amorphous hafnium silicate–crystalline TiNiN2 interface | ML-DFT-r2SCAN (remark: a learned potential made the glass; this method failed a lab check) | effective work function (EWF) 4.41 eV
GaP/AlSb on InP(001) | ML-HSE06 + spin-orbit coupling (remark: this method failed a lab check) | valence band offset ΔE_v (positive if lower in the second layer) -0.46 eV
tetragonal Sc2FeAu3 in P4mm, no. 99 | ML-DFT-r2SCAN | incompressibility 123 GPa
Fm-3m lithium antimonide (100)/Fd-3m silicon (111) interface | ML-r2SCAN+rVV10 with HSE06 band edges | valence band offset ΔE_v (positive if lower in the substrate) 0.28 eV
GaSb/In0.4375Al0.5625As0.125Sb0.875 on InP0.125Sb0.875(110) | ML-HSE06 + spin-orbit coupling (remark: this method failed a lab check) | conduction band offset ΔE_c (positive if lower in the first layer) 0.50 eV
amorphous zirconia–crystalline ZnGa interface, with 2 O/nm² at the interface | ML-DFT-r2SCAN (remark: a learned potential made the glass) | unrelaxed work of adhesion 1.98 J/m2
hexagonal YMnO3 in P63cm, no. 185, (11-20) surface plane | an ML model of the study of adsorption in HSE06+D4 (starting from r2SCAN's structures) | adsorption energy E_ads of CO calculated using HSE06 with the D4 dispersion correction -0.47 eV
tetragonal MnSn8 in I4/mmm, no. 139 | ML-DFT-r2SCAN | shear modulus 13.1 GPa
MgBi3Sb2 in I4/mmm | ML-PBEsol + spin-orbit coupling | ρ(300 K) 30.4 uOhm cm
tetragonal CaB2C2 in I4/mcm, no. 140, calcium-site gold | ML-DFT-HSE06 (remark: further charges may be stable) | transition level ε(0/-) measured from the VBM 0.44 eV
hexagonal MnSiN2 in P63/mmc, no. 194 | ML-DFT-HSE06 | predicted VBM–CBM gap 2.10 eV
Y2Pt4Ag3 in Cmce, (131) surface | ML-DFT-r2SCAN | surface energy γ 1.32 J/m2
Pnma PdSi(011) on Fm-3m SrO(100) | ML-r2SCAN+rVV10 with HSE06 band edges (remark: this method failed a lab check) | n-type Schottky barrier height 1.42 eV
Pm-3m PdCu3(110) on P42/mnm SnO2(100) | ML-r2SCAN+rVV10 (remark: this method failed a lab check) | work per unit area to separate the interface into two free surfaces 1.53 J/m2
CsAcS2 in P63/mmc | ML-DFT-r2SCAN | shear modulus 18.7 GPa
monolayer SnSe2 on RuAl(110) | ML-r2SCAN+rVV10 | rigid work of separation 4.93 J/m2